Output of a DFT surrogate for real and hypothetical materials.

ML-DFT (r2SCAN) gives ordered Mg$_{0.8}$Hg$_{0.2}$S [R3m] a static relative permittivity of 8.4.
ML-RPBE gives the (1 0 1) LaNi$_{2}$Ga$_{5}$ surface [Immm] a RPBE-calculated nitrogen adsorption energy ΔE_N* of -0.13 eV.
ML-DFT (r2SCAN) gives Y$_{7}$Ti$_{2}$Cr$_{2}$Ga$_{2}$GeC$_{2}$ [Pmm2] a plasma frequency of 1.73 eV.
ML-DFT (r2SCAN) predicts that the (10-11) surface of PbY4N3 [P63/mmc] has a surface energy of 1.39 J/m2.
ML-DFT (r2SCAN) gives the (1 1 0) Ti$_{5}$Nb$_{3}$SnO surface [C222$_{1}$] a WF of 3.82 eV.
ML-DFT (r2SCAN) predicts that amorphous Te$_{0.37}$Si$_{0.35}$As$_{0.2}$Ge$_{0.08}$ (remark: a learned potential made the glass) has a zero-frequency dielectric constant of 14.1.
ML-DFT (r2SCAN) gives the (Hf_Ti + Ti_Hf) defect complex in ordered Hf$_{0.5}$Ti$_{0.5}$C [I4$_{1}$/amd] (charge: 0) a swap energy ΔE$_{swap}$ for two nearby atoms of 0.07 eV.
ML-r2SCAN+U predicts that the (0 1 0) magnesium manganese(III) oxide surface [Cc] (from the bulk band edges) has an ionization potential (IP) of 5.28 eV.
ML-hybrid DFT (HSE06) gives amorphous Te$_{0.63}$As$_{0.37}$ (remark: a learned potential made the glass) an estimated band gap (tail states excluded) of 1.28 eV.
ML-DFT (r2SCAN) predicts that Zn6Cd3IrRh2O18 [P21/m] has a heat of formation of -1.17 eV/atom.
ML-DFT (r2SCAN) predicts that a VNi$_{3}$ contact on AlGaN$_{2}$(10-10) has a γ$_{int}$ of 1.85 J/m2.
ML-r2SCAN with HSE06 band edges predicts that the point defect V$_{O}$ in Ti$_{5}$Re$_{8}$O$_{22}$ [P6$_{3}$/m] (in the growth limit that most favours this defect) (remark: further charges may be stable) has a ΔH$_{f}$ (E$_{F}$ = E$_{VBM}$ + E$_{g}$/2) of 1.73 eV.
ML-r2SCAN+rVV10 gives the point defect V$_{Au}$ (q = 0) in Ca$_{2}$AgAu [P4/mmm] (gold-rich environment) a ΔE$_{f}$ of 1.52 eV.
ML-HSE06 + spin-orbit coupling predicts that Al0.875Ga0.125As0.1875Sb0.8125/Cd0.8125Mg0.1875Se on InP(001) (remark: this method failed a lab check) has a ΔE$_{c}$ (Cd$_{0.8125}$Mg$_{0.1875}$Se relative to Al$_{0.875}$Ga$_{0.125}$As$_{0.1875}$Sb$_{0.8125}$) of -0.94 eV.
ML-r2SCAN+rVV10 with HSE06 band edges gives Fm-3m CaO(100) on R-3m CuGaO2(01-12) a ΔE$_{v}$ (CaO relative to CuGaO$_{2}$) of -1.23 eV.
ML-HSE06 + spin-orbit coupling predicts that Hg0.6875Zn0.1875Mg0.125S0.0625Te0.9375/Hg0.0625Mg0.9375Te on CdTe(001) (remark: this method failed a lab check) has a ΔE$_{c}$ (Hg$_{0.0625}$Mg$_{0.9375}$Te relative to Hg$_{0.6875}$Zn$_{0.1875}$Mg$_{0.125}$S$_{0.0625}$Te$_{0.9375}$) of 1.51 eV.